Surrogate-model predictions

## TlInS2(0001) (P63/mmc) with a NiSi2(111) (Fm-3m) overlayer
estimated r2SCAN+rVV10 results
remark: this method failed a lab check: work of separation
interface separation energy: 0.44 J/m^2

## CuGaS2(110) (I-42d) with an As(0001) (R-3m) overlayer
estimated r2SCAN+rVV10 results
remark: this method failed a lab check: work of separation
interface separation energy: 0.28 J/m^2

## Sr2SnS4(100) (Ama2) with a LaRh2(110) (Fd-3m) overlayer
estimated r2SCAN+rVV10 results
remark: this method failed a lab check: work of separation
interface separation energy: 1.45 J/m^2

## Im-3m Fe(111) on Pbcn W2C(010)
estimated r2SCAN+rVV10 results
interface separation energy: 5.29 J/m^2

## Mg(0001) on Ru-ended RuSi(111) (caesium chloride structure)
estimated r2SCAN+rVV10 results
remark: this method has passed no lab check, and failed one on pairs that react
work of interfacial separation per unit area: 2.72 J/m^2

## Tc(10-10) (P63/mmc) with a Zr(10-11) (P63/mmc) overlayer
estimated r2SCAN+rVV10 results
interface separation energy: 4.8 J/m^2

## Ca2SiO4(010) (Pnma) with a Nb(110) (Im-3m) overlayer
estimated r2SCAN+rVV10 results
remark: this method failed a lab check: work of separation
interface separation energy: 1.16 J/m^2

## KI(110) (Fm-3m) with a TaRu(101) (P4/mmm) overlayer
estimated r2SCAN+rVV10 results
remark: this method failed a lab check: work of separation
interface separation energy: 0.61 J/m^2

## Ce(111) on KMgF3(110) (cubic perovskite structure)
estimated r2SCAN+rVV10 results
remark: this method failed a lab check: a work of adhesion's change between two substrates
work of interfacial separation per unit area: 0.83 J/m^2

## SrCuAs(0001) (P63/mmc) with a BaMg2Sb2(0001) (P-3m1) overlayer
estimated r2SCAN+rVV10 results
interface separation energy: 1.25 J/m^2

## ZnCl2(010) (Pna21) with a Sn(101) (I41/amd) overlayer
estimated r2SCAN+rVV10 results
remark: this method failed a lab check: work of separation
interface separation energy: 0.47 J/m^2

## Nb3Sn(100) (Pm-3n) with a PrH2(110) (Fm-3m) overlayer
estimated r2SCAN+rVV10 results
interface separation energy: 2.06 J/m^2